Every entry in this file is a machine-learned estimate of what the listed functional would return, not a calculated or measured result. Some random noise has been added.

As for the amorphous Y0.9Hf0.1O1.55/SiGe3(001) interface with the Pd_i defect (remark: an idealized interface; a learned potential made the glass), the bulk-to-interface transfer energy (dopant energy at the best interface site minus that in the semiconductor) with ML-estimated r2SCAN comes out at -0.64 eV.
With the ML-estimated r2SCAN functional, the dopant segregation energy for interstitial Ru at the buried interface of VNi3-covered Ge(110) (remark: an idealized interface) works out to -2.54 eV.
Method: ML-estimated r2SCAN+rVV10; property: work of adhesion (energy per area to part the interface into relaxed surfaces, leaving the impurity where the energy is lower); structure: Ir(111)/Ru-ended caesium chloride-type RuSi(111) with N at 0.57 monolayer coverage between film and substrate (remark: this method has passed no lab check, and failed one on pairs that react); value: about 2.84 J/m2.
As for As substituting for N and a single Ag interstitial in adjacent positions in the wurtzite AlN lattice, the defect-pair binding energy (all species neutral, positive for attraction) with ML-estimated HSE06 comes out at about 1.1 eV.
